ML-HSE06 + spin-orbit coupling predicts that the interface of InGaAs (In content 43.75%) with ZnCdS (Zn content 18.75%), pseudomorphic on InP(001) (remark: this method failed a lab check) has an electron barrier from the first layer into the second of 0.16 eV.

ML-HSE06 + spin-orbit coupling gives the interface of In0.6875Al0.25Ga0.0625As with GaAsSb (Sb content 43.75%), pseudomorphic on In0.81Al0.19As(001) (remark: this method failed a lab check) a hole barrier from the first layer into the second of -0.52 eV.